# Learned estimates of DFT results for real and hypothetical materials

According to ML-r2SCAN+rVV10, fcc Au (100) grown on K2S3 (001) (Pnma) (remark: this method failed a lab check) has a work of separation of 0.68 J/m².
According to ML-hybrid DFT (HSE06), In2IrO5 [P21/c, No. 14] has an electronic permittivity of 6.65.
According to ML-DFT (r2SCAN), the (100) face of HMn2Pd2 [Cmce, No. 64] has a work function of 4.38 eV.
According to an ML model of the study of a defect (r2SCAN+rVV10, against HSE06's band edges), interstitial H in Hg4BeSe5 [I-4] (remark: further charges may be stable) has a defect's formation energy in mid-gap, under the growth that favours it of 0.88 eV.
According to ML-DFT (r2SCAN), the (10-13) face of B4CuZr [P6/mmm, No. 191] has an adsorption energy of H by r2SCAN of -0.94 eV.
According to ML-DFT (r2SCAN), Al2Be13P28Si13 [P1, No. 1] has a mean lattice thermal conductivity with one isotope of each element at 300 K by the Boltzmann equation in r2SCAN of 74 W/(m K).
At the ML-DFT (r2SCAN) level, the (110) surface of TaMnTe [F-43m] shows a surface energy of 1.85 J/m².
At the ML-DFT (r2SCAN) level, As4Ga2MgSi [I-42m, No. 121] shows a static dielectric constant of 12.5.
According to ML-r2SCAN with hybrid band edges, amorphous Al0.5Be0.5O1.5N0.17 on Si (remark: a learned potential made the glass; this method failed a lab check) has an electron barrier of 1.82 eV.
According to ML-DFT (r2SCAN), Bi3Cu in contact with a-Al2O3, with 4.5 O/nm² at the interface (remark: a learned potential made the glass; this method failed a lab check) has an effective work function of 5.03 eV.
At the ML-hybrid DFT (HSE06) level, Ca2N2Sr [Pbcn, No. 60] shows an electronic permittivity of 5.39.
At the ML-HSE06 with spin–orbit coupling level, the InxGa1−xP (x = 0.3125)/Si1−xGex (x = 0.96875) interface on a (001) GaAs substrate (remark: this method failed a lab check) shows an electron barrier from the first layer into the second of -0.26 eV.
According to ML-r2SCAN+rVV10, the (212) face of AlC2Ca [P-1, No. 2] has a work function of 2.99 eV.
According to ML-DFT (r2SCAN), the (100) surface of InAlN2 [Pna21] (from the bulk band edges) has an ionization potential of 5.83 eV.
According to ML-DFT (r2SCAN), Fr2MoO4 [Fd-3m, No. 227] (remark: without LO-TO splitting) has a highest zone-center phonon frequency of 905 cm⁻¹.
At the ML-r2SCAN+rVV10 level, As3Ba2Ti [Cmcm, No. 63] shows a plasma frequency of 2.34 eV.
According to ML-DFT (r2SCAN), W3MoAl8 [C222] has a predicted band gap of 0.00 eV.
According to ML-DFT (r2SCAN), the (110) face of AgO4VZn [I-4, No. 82] has an ionization potential of 6.98 eV.
At the ML-r2SCAN+rVV10 level, amorphous Ga0.46Ti0.31Zr0.23O1.77 (remark: a learned potential made the glass) shows a Young's modulus of 119 GPa.
At the ML-r2SCAN+rVV10 level, S3ScY [Pnma, No. 62] shows a mean electron effective mass of 1.18 electron masses.
At the ML-r2SCAN+rVV10 level, Fm-3m TaC(100) on Pnnm CuSe2(010) (remark: this method failed a lab check) shows a work of separation of 1.21 J/m².
According to ML-DFT (r2SCAN), KNaP2Rb4S8 [I-42m, No. 121] has a hole mass of 3.3 m_e.
At the ML-r2SCAN+rVV10 level, Pbcn V2C(010) on P6322 Ni3N(0001) (remark: this method failed a lab check) shows a work of separation of 4.92 J/m².
According to ML-r2SCAN+rVV10, amorphous Al67Ti25La8 oxide (remark: a learned potential made the glass) has a density of 3.74 g/cm³.
At the ML-r2SCAN+rVV10 level, Cl4Hf [I41/amd, No. 141] shows a mean electron effective mass of 2.43 electron masses.
According to ML-r2SCAN+rVV10, zircon-type HfSiO4 (101) grown on orthorhombic Ru4Si3 (001) (remark: this method failed a lab check) has a work of separation of 1.62 J/m².
According to an ML model of a dielectric-dependent hybrid with spin–orbit coupling, the SrxPb1−xTiO3 (x = 0.5)/LaAlxIn1−xO3 (x = 0.5) interface on a (001) Sr0.5Pb0.5TiO3 substrate (remark: this method failed a lab check) has a hole barrier from the first layer into the second of 1.20 eV.
At the ML-r2SCAN+rVV10 level, AgRb2S4V [Fddd, No. 70] shows a predicted band gap of 1.53 eV.
According to ML-r2SCAN+rVV10, double-layer NbCrSe5 (remark: this method failed a lab check) has a work of separation of 0.411 J/m².
According to ML-hybrid DFT (HSE06), Br4CuKNa2 [Pna21, No. 33] has an electronic permittivity of 2.86.
At the ML-HSE06 with spin–orbit coupling level, the AlAs/Zn0.5Mg0.5Se0.4375Te0.5625 interface on a (001) InP substrate (remark: this method failed a lab check) shows a hole barrier from the first layer into the second of 0.21 eV.
At the ML-r2SCAN+rVV10 with HSE06 band edges level, the Cl_S defect in AsAuS [Pca21, No. 29] (remark: further charges may be stable) shows a transition level above valence band (+1/0) of 0.52 eV.